Estimates, from a fitted model

For each compound: ML-estimated polycrystalline bulk modulus [GPa]; ML-estimated modulus of elasticity [GPa]; ML-estimated heat of formation [eV/at.]; ML-estimated room-temperature thermal conductivity [W/(m K)]
Ga3IrEu = 90 104 -0.68 11.4
TaNbP2O8 = 61 108 -2.7 3.03
GaTi4N3 = 222 315 -1.6 8.2
HoP12Ru4 = 181 248 -0.67 6.5
Ta2S3O14 = 48.9 90 -2.0 4.55
Sc4GeTe3O = 61 86 -1.7 1.51
Sn2Mo2C = 141 164 -0.03 15.2
Ir3Ho = 214 179 -0.59 12.9
Nb2Cr2O11 = 34.2 65 -2.2 3.71
Na3Ho2Sc3O9 = 114 169 -3.3 2.40
CaCdSiHg4Te8 = 32.7 33.7 -0.40 0.385
KNi2As2 = 39.7 49.5 -0.43 12.2
Cs2SBr6 = 13.5 17.8 -1.0 0.56
ErSGa3F10 = 64 75 -3.1 1.97